# Predictions of a model fitted to DFT for materials that may not exist (not simulated directly)

[ML-r²SCAN] TaTi7N8 in #225: room-temperature resistivity = 23 μΩ·cm
[ML-r²SCAN] LiZnPd5Rh31(110) surface in #221: work function φ = 4.7 eV